Estimated by a model fitted to DFT

4H-SiC (P63mc), Mg on the C sublattice adjacent to the O_C substitutional defect / ML-estimated HSE06 / binding energy (attraction positive) for Mg_C(+1) + O_C(+2) → Mg_C–O_C(+3): 0.4 eV
monoclinic HfO2, 1NN complex of a single Mn atom replacing Hf with the V_O defect / surrogate HSE06 / fixed-charge binding energy (q = -3): 0.82 eV
monoclinic ZrO2, Nb_Zr-Na_i pair / ML-estimated HSE06 / Fermi-level-dependent binding energy at the conduction band's bottom: 0.31 eV
wurtzite GaN (P63mc), Ga monovacancy in the first coordination shell of a vacancy on the Ga sublattice / ML-HSE06 (remark: shallow levels aren't counted) / +1/0 level below the conduction band minimum: 2.7 eV